Neural-network predictions for real and hypothetical materials

[ML-r2SCAN+D3] amorphous Si7As8Sb19Se66 (remark: a learned potential made the glass): formation energy per atom = -0.17 eV per atom
[ML-DFT (r2SCAN)] amorphous (Al2O3)0.406(MgO)0.438(Ta2O5)0.156 (remark: a learned potential made the glass): formation energy per atom = -3.03 eV per atom
[ML-DFT (r2SCAN)] amorphous Al0.59Ge0.28Sr0.13O1.245N0.22 (remark: a learned potential made the glass): formation energy per atom = -2.57 eV per atom
[ML-DFT (r2SCAN)] amorphous Ta44Si30Mg18Y8 oxynitride with 40% N (remark: a learned potential made the glass): formation energy per atom = -2.18 eV per atom
[ML-DFT (r2SCAN)] amorphous Si0.52Al0.48O1.194N0.377 (remark: a learned potential made the glass): formation energy per atom = -2.49 eV per atom
[ML-r2SCAN+D3] amorphous As48Sb14Se14S24 (remark: a learned potential made the glass): formation energy per atom = -0.01 eV per atom
[ML-DFT (r2SCAN)] amorphous (GeO2)0.98(Sc2O3)0.02 (remark: a learned potential made the glass): formation energy per atom = -2.14 eV per atom
[ML-r2SCAN+D3] amorphous As55Sb3Se42 (remark: a learned potential made the glass): formation energy per atom = 0.03 eV per atom